The point defect N(O) in Ga₅P₃O₃ (Pmm2) was studied in ML-HSE06 (remark: further charges may be stable), where its trap level Et − Ev (0/+) equals 0.0 eV.
The point defect C(Sb) in Ba₂MgBiSb (Cmc2₁) was studied in ML-r2SCAN+rVV10 with HSE06 band edges (remark: further charges may be stable), where its trap level Et − Ev (0/+) equals 0.1 eV.
Within ML-HSE06, interstitial K in KAlO2 (R-3m) (remark: further charges may be stable) is found to have a trap level Et − Ev (0/+) of 5.7 eV.
The point defect N(O) in SiO₂ (silicon dioxide) (I-42d) was studied in ML-HSE06 (remark: further charges may be stable), where its trap level Et − Ev (0/+) equals 1.2 eV.
The point defect Sᵢ in ordered Mg₀.₂₅Cd₀.₇₅S (P-43m) was studied in ML-r2SCAN+rVV10 with HSE06 band edges (remark: further charges may be stable), where its trap level Et − Ev (0/+) equals 0.6 eV.
Within ML-HSE06, the point defect Vac(Se) in Cu₃NbSe₄ (copper niobium selenide) (P-43m) (remark: further charges may be stable) is found to have a trap level Et − Ev (0/+) of 0.9 eV.
O on Sb's site in Y3SbO3 (C2/m) was studied in ML-DD-RSH-CAM (remark: further charges may be stable), where its trap level Et − Ev (0/+) equals 0.3 eV.
C on P's site in SrCaP2 (P-62m) was studied in ML-r2SCAN+rVV10 with HSE06 band edges (remark: further charges may be stable), where its trap level Et − Ev (0/+) equals 0.5 eV.